ML-HSE06+D3 predicts that K3Ag2B5Te2S11 (Cm) has a heat of formation of -0.61 eV/atom.
ML-DFT-r2SCAN gives LaPr2CuSi2Ir2 (P3m1) a heat of formation of -0.84 eV/atom.
ML-PBE0 predicts that Ba6SrTh(BO3)6 (R-3) has a heat of formation of -3.02 eV/atom.
ML-DFT-r2SCAN predicts that Cs2HfO2(O2) (I4/mmm) has a heat of formation of -2.28 eV/atom.